Predictions of a model fitted to DFT for possibly hypothetical materials.

We ran an ML model of a dielectric-dependent hybrid + spin-orbit coupling on β-Al0.75Ga1.25O3/β-Al0.5In0.25Ga1.25O3 on β-AlGaO3(010) (remark: this method failed a lab check) and found that its hole barrier from the first layer into the second is -0.13 eV.
When a substitutional N impurity at the Se site (N<sub>Se</sub>) in BeCdZn<sub>2</sub>Se<sub>4</sub> [#121] is calculated with ML-DD-RSH-CAM (remark: further charges may be stable), the transition level above valence band (+1/0) is 0.24 eV.
When the (01-1) face of Sr<sub>2</sub>CaLa<sub>2</sub>Zr<sub>3</sub>O<sub>12</sub> [#1] is calculated with ML-r2SCAN meta-GGA, the ionization energy is 5.26 eV.
When the (102) surface of HfSn2SiO8 [I-42m] is calculated with ML-r2SCAN meta-GGA, the surface energy is 1.41 J/m2.
We ran ML-r2SCAN meta-GGA on the (201) face of Lu<sub>2</sub>Sc<sub>3</sub>S<sub>7</sub> [#12] and found that its surface energy is 0.69 J/m2.
When the (010) face of zinc pyrovanadate (Zn<sub>2</sub>V<sub>2</sub>O<sub>7</sub>) [#2] (from the bulk band edges) is calculated with ML-HSE06 hybrid DFT, the ionization energy is 8.36 eV.
We ran ML-r2SCAN+rVV10 on amorphous Al69Si24Zr7 oxynitride with 15% N (remark: a learned potential made the glass) and found that its formation energy is -2.86 eV/atom.
We ran an ML model of a dielectric-dependent hybrid + spin-orbit coupling on a KTaO<sub>3</sub>/La<sub>0.5</sub>Y<sub>0.5</sub>Al<sub>0.5</sub>Lu<sub>0.5</sub>O<sub>3</sub> heterostructure, pseudomorphic on La<sub>0.5</sub>Y<sub>0.5</sub>ScO<sub>3</sub>(001) (remark: this method failed a lab check) and found that its hole barrier from the first layer into the second is -0.18 eV.
We ran ML-r2SCAN meta-GGA on YSc2MgRh4 [R-3m] and found that its plasma frequency is 4.75 eV.
We ran ML-r2SCAN meta-GGA on amorphous Si-Li-Ge-O (cation ratio Si:Li:Ge = 66:27:7) (remark: a learned potential made the glass) and found that its static dielectric constant is 5.25.
We ran ML-r2SCAN+rVV10 with HSE06 band edges on a La(111) coating on β-YF3-structured YF<sub>3</sub>(001) and found that its electron barrier is 2.69 eV.
We ran ML-r2SCAN meta-GGA on La14In3Ag7Pd7Pt14 [P23] and found that its plasma frequency is 1.95 eV.
We ran ML-r2SCAN meta-GGA on Ba<sub>2</sub>GdAg<sub>5</sub>S<sub>6</sub> [#12] (at 300 K) and found that its isotopically pure lattice thermal conductivity is 0.69 W/(m K).
When Ni vacancy (V<sub>Ni</sub>) diffusion in C<sub>8</sub>H<sub>18</sub>N<sub>2</sub>NiS<sub>2</sub> [#7] (ion charge: 1, path: the easiest) is calculated with ML-r2SCAN+rVV10 on a learned potential's paths, the migration barrier is 1.29 eV.
We ran ML-r2SCAN+rVV10 on amorphous In91Ti9 oxide (remark: a learned potential made the glass) and found that its formation energy is -1.94 eV/atom.
When UN<sub>4</sub>Ga [#88] is calculated with ML-DFT-LDA, the estimated band gap is 0.09 eV.
We ran ML-r2SCAN meta-GGA on MgTa7Mo24W4 [C2/m] and found that its estimated band gap is 0.00 eV.
We ran ML-r2SCAN meta-GGA on K2Nd3Si3NiO12 [P1] and found that its electronic permittivity by r2SCAN is 3.43.
When the (001) surface of CuSiO3 [Pbca] is calculated with ML-r2SCAN meta-GGA, the surface energy is 0.48 J/m2.
We ran ML-r2SCAN meta-GGA on the crystalline Ta<sub>3</sub>Ga/amorphous ZrO<sub>2</sub> interface, with 4.5 interfacial O atoms per nm² (remark: a learned potential made the glass; this method failed a lab check) and found that its effective work function is 3.84 eV.
When NiCrO(PO<sub>4</sub>) [#15] is calculated with ML-HSE06 hybrid DFT, the electronic permittivity is 3.76.
When amorphous bismuth-sulfur (23 at.% Bi and 77 at.% S) is calculated with ML-HSE06 hybrid DFT (remark: a learned potential made the glass), the estimated gap without tail states is 2.02 eV.
When an I4/mmm VNi<sub>3</sub>(001)/C2/c Y<sub>2</sub>SiO<sub>5</sub>(10-1) Schottky contact is calculated with ML-r2SCAN+rVV10 with HSE06 band edges (remark: this method failed a lab check), the electron barrier is 2.00 eV.
When a Fd-3m MgAl<sub>2</sub>O<sub>4</sub>(110)/Aea2 Si<sub>2</sub>CN<sub>4</sub>(100) heterostructure is calculated with ML-r2SCAN+rVV10 with HSE06 band edges, the valence offset (film less substrate) is -1.14 eV.